All results below come from a machine-learned surrogate that estimates what the named method would give; none is a calculation or measurement. Some random noise has been added.

The estimated HSE data give the binding energy (neutral defects, positive means attraction) for O-site F neighboring O-site C (FO–CO) in cubic O$_3$Y$_2$ (Ia-3, no. 206) as about 4.0 eV.
Note that the estimated HSE binding energy (neutral defects, positive = bound) for the Se-Cu pair (Se_O–Cu_i) in θ-aluminum oxide is -0.3 eV.
For a system consisting of the indium-on-Te substitution directly beside a single nitrogen atom replacing Mo in 1L MoTe2, the estimated HSE complex binding energy (sum of the two neutral formation energies minus that of the neutral pair) is 2.1 eV.
Estimated Eb (isolated defects minus complex) for neutral pair from neutral constituents for the V_O–Be_Ti complex in rutile titanium dioxide (estimated HSE): 4.39 eV.
With estimated HSE, the binding energy E_b (positive = bound) for neutral defects for Pt_B-Al_B in hexagonal boron nitride is 0.8 eV.
The estimated HSE data give the association energy for neutral defects (> 0 is attractive) for the complex formed by a Ta atom occupying a Zn lattice site and Cl at an interstitial site in zincblende zinc sulfide (F-43m) as 4.08 eV.
The E_bind (energy released on pairing) for neutral pair from neutral constituents that estimated HSE assigns to vanadium at an interstitial site adjacent to a H-for-O substitution in theta-aluminium oxide is about 2.2 eV.
For the binding energy E_b (neutral pair from neutral constituents, positive = bound) of a vacancy of Al next to Ge on Al's site in zinc-blende AlAs (F-43m), estimated HSE yields 2.2 eV.
We consider the first-neighbour pair formed by a vacant W site and the zirconium adatom in 1L WSe2, for which the estimated HSE pair dissociation energy (energy needed to split the neutral pair into isolated neutral defects) is 6.6 eV.
[estimated HSE] The binding energy (positive if they attract) (between neutral defects) for the Hf(i)-Ru(i) associate in rutile tin dioxide (P42/mnm, tetragonal) is -0.49 eV.
With estimated HSE, the pairing energy for neutral pair from neutral constituents (isolated defects minus complex) for the vacancy-Fe pair (V_N–Fe_i) in c-boron nitride is 6.25 eV.
